Machine-learning estimates, not calculations

formula, theory, remark, work of separation W_sep [J/m²]
Pt(111) [Fm-3m] on CdS(11-20) [P6_3mc], ML-estimated r2SCAN+rVV10, this method failed a lab check: work of separation, 1.45
CaTi2O4(001) [Cmcm] on ScAlO3(100) [Pnma], ML-estimated r2SCAN+rVV10, this method failed a lab check: work of separation, 1.59
I4/mmm In(110) on F-43m LiAlGe(110), ML-estimated r2SCAN+rVV10, this method failed a lab check: work of separation, 1.03
P6222 NbGe2(0001) on R-3c AlF3(10-11), ML-estimated r2SCAN+rVV10, this method failed a lab check: work of separation, 1.01
Be(0001) [P6_3/mmc] on Zr5Al3C(10-11) [P6_3/mcm], ML-estimated r2SCAN+rVV10, -, 3.11
Mg2GeO4(110) [Fd-3m] on InGaAs2(112) [P-4m2] [zincblende (110)], ML-estimated r2SCAN+rVV10, -, 1.71
La(111)/B-terminated VB2(0001) interface, ML-estimated r2SCAN+rVV10, "this method has passed no lab check, and failed one on pairs that react", 4.12
LaAlO3(10-14) [R-3c] on K3OI(100) [Pm-3m], ML-estimated r2SCAN+rVV10, -, 1.14
Pnma Nb2C(100) on C2/c BiVO4(110), ML-estimated r2SCAN+rVV10, this method failed a lab check: work of separation, 2.6
Zr2Si(001) [I4/mcm] on Ba3P2O8(0001) [R-3m], ML-estimated r2SCAN+rVV10, this method failed a lab check: work of separation, 0.71
R-3m GaGeTe(0001) on P4/nmm BaZrN2(001), ML-estimated r2SCAN+rVV10, -, 0.44
Mo(100) [Im-3m] on Ga4GeO8(001) [C2/m], ML-estimated r2SCAN+rVV10, this method failed a lab check: work of separation, 2.87
BaAg5(10-10) [P6/mmm] on HfGe2(001) [Cmcm], ML-estimated r2SCAN+rVV10, -, 1.6
Cu2HgSiTe4(001) [I-42m] on CdS(100) [F-43m], ML-estimated r2SCAN+rVV10, -, 1.2
LiZn(110) [Fd-3m] on Zr(10-10) [P6_3/mmc], ML-estimated r2SCAN+rVV10, -, 2.35
ZrGe(001) [Pnma] on LaOF(101) [P4/nmm], ML-estimated r2SCAN+rVV10, this method failed a lab check: work of separation, 1.62
NdSe(100) [Fm-3m] on ZrGe2(010) [Cmcm], ML-estimated r2SCAN+rVV10, -, 2.01
PrMg2(100) [Fd-3m] on ZnGa2Te4(100) [I-4], ML-estimated r2SCAN+rVV10, this method failed a lab check: work of separation, 1.86
R-3m Sr2NI(0001) on R-3m MgAl2Se4(0001), ML-estimated r2SCAN+rVV10, -, 0.14
P4/mmm TiAl(110) on P-3m1 ZrTe2(0001), ML-estimated r2SCAN+rVV10, -, 1.05
HgPo(100) [Fm-3m] on ScAs(100) [Fm-3m], ML-estimated r2SCAN+rVV10, -, 0.78
ZrTe3(001) [P2_1/m] on Ag(100) [Fm-3m], ML-estimated r2SCAN+rVV10, -, 1.03
P63/mmc Ho(10-11) on P4/nmm BaHI(001), ML-estimated r2SCAN+rVV10, this method failed a lab check: work of separation, 0.54
ErMg(111) [Pm-3m] on MoTe2(0001) [P6_3/mmc], ML-estimated r2SCAN+rVV10, this method failed a lab check: work of separation, 1.62
CaCl2(110) [Pnnm] on RbSmSe2(10-14) [R-3m], ML-estimated r2SCAN+rVV10, -, 0.63
I-42m Cu2CdGeTe4(103) on R3m GeTe(11-20), ML-estimated r2SCAN+rVV10, -, 0.41
I41/amd Sn(101) on Fd-3m LiGa(110), ML-estimated r2SCAN+rVV10, -, 1.26
SiTe2(0001) [P-3m1] on HfO2(10-1) [P2_1/c], ML-estimated r2SCAN+rVV10, this method failed a lab check: work of separation, 0.45
ZrN(100) [Fm-3m] on SrTiO3(110) [Pm-3m], ML-estimated r2SCAN+rVV10, this method failed a lab check: work of separation, 1.83
K2SiF6(110) [Fm-3m] on BaSiN2(010) [Cmce], ML-estimated r2SCAN+rVV10, -, 0.37
Sn(100)/MoN(10−11) interface, ML-estimated r2SCAN+rVV10, "this method has passed no lab check, and failed one on pairs that react", 1.95
TiSi2(111) [Fddd] on Sr3As4(010) [Fdd2], ML-estimated r2SCAN+rVV10, this method failed a lab check: work of separation, 1.12